Machine-learning estimates, not calculations

Task: estimate the ML-predicted r2SCAN+rVV10 result for I41/amd YSi2(103) on Im-3m V(110).
Answer: separation work 3.5 J/m^2

Task: estimate the ML-predicted r2SCAN+rVV10 result for PtCoO$_2$(11-20) (R-3m)/MgAl$_2$C$_2$(0001) (P-3m1) (remark: this method failed a lab check: work of separation).
Answer: separation work 2.6 J/m^2